Properties predicted by machine learning.

ML-DFT (r2SCAN) run on CdCuB2IrO7 (Ama2) finished: estimated electronic band gap = 0.4 eV
ML-DFT (r2SCAN) run on MgCu6Si2 (P4/mmm), (111) surface finished: surface energy σ = 1.3 J/m²